Ag(110) (Fm-3m)/Sb2Se3(101) (Pnma) junction, lattice match 2 | ML-r2SCAN+rVV10 (remark: this method failed a lab check) | work of separation 0.9 J/m²
(10-1) LiBaInS3 surface (P21/c) | ML-r2SCAN | surface energy 0.4 J/m2
Pt(001)/MoO3(100) (molybdite structure) | ML-r2SCAN+rVV10 (remark: this method failed a lab check) | work of separation 0.7 J/m²
Cu2InAlTe4 (I-4), at 300 K | ML-r2SCAN | isotopically pure lattice thermal conductivity 8 W/(m K)
BaSr2Ca3Zn3Rh6 (Pba2) | ML-r2SCAN+rVV10 (remark: without LO-TO splitting) | highest zone-center phonon 250 cm-1
MgGeSe2 (P-3m1) | ML-r2SCAN | hole mass 0.5 m_e
amorphous SiO2/HfO2 gate stack with 50% Al–50% Sc oxide dipole layer | ML-r2SCAN (remark: a learned potential made the glass; this method failed a lab check; the HfO2 is largely crystalline) | threshold shift -0.02 V
(010) Pt2Ge3 surface (Pnma) | ML-r2SCAN | adsorption energy of H by r2SCAN -0.3 eV
K2Zn2HfSeS4 (C2/c) | ML-r2SCAN | estimated band gap 0.9 eV
Ho2W3O12 (R-3c), N replacing O | ML-HSE06 (remark: further charges may be stable; 4f levels left out) | transition level above valence band (0/-1) 2.7 eV
amorphous W-Ni-P-B alloy (34 at.% Ni, 16 at.% P and 6 at.% B, balance W) | ML-r2SCAN (remark: a learned potential made the glass) | formation energy 0.0 eV/atom
Re(0001) on CoSi2(111) (fluorite structure) | ML-r2SCAN+rVV10 (remark: this method failed a lab check) | work of separation 4.3 J/m²
Mg2SnS4 (Cmmm) | ML-r2SCAN+rVV10 | electron effective mass 0.4 m_e
Sr2FeRh5B2 (P4/mbm) | ML-PBEsol | resistivity at 300 K 29 μΩ cm
bilayer Mg3Si4O10(OH)2 | ML-r2SCAN+rVV10 (remark: this method failed a lab check) | work of separation 0.25 J/m²
a-Te-Zr-S (12 at.% Zr and 11 at.% S, balance Te) | ML-r2SCAN+rVV10 (remark: a learned potential made the glass) | formation energy -0.1 eV/atom
Ca0.5Sr0.5SnO3/Sr0.5Pb0.5Zr0.75Sn0.25O3 heterojunction, strained to BaZr0.75Sn0.25O3 (001) | an ML model of a dielectric-dependent hybrid+SOC (remark: this method failed a lab check) | hole barrier from the first layer into the second -1.2 eV
SnGe7Te8 (R3m), temperature: 300 | ML-r2SCAN | mean lattice thermal conductivity with one isotope of each element at 300 K by the Boltzmann equation in r2SCAN 2.2 W/(m K)
LiNaSnSe2 (C2/m) | ML-r2SCAN+rVV10 | hole mass 1.0 m_e
LaAg8Al4 (I4/mmm) | ML-r2SCAN | plasma frequency 4.5 eV
amorphous Al2O3 with a Mo3Pb metal gate, with 7 interfacial O atoms per nm² | ML-r2SCAN (remark: a learned potential made the glass; this method failed a lab check) | effective work function 5.0 eV
bilayer La2GeBr2 | ML-r2SCAN+rVV10 (remark: this method failed a lab check) | work of separation 0.20 J/m²
RbAcMg5Se4S3 (P-1) | ML-HSE06 | estimated band gap 3.4 eV
RhPt12Cu3 (P4/mmm) | ML-r2SCAN | formation energy -0.1 eV/atom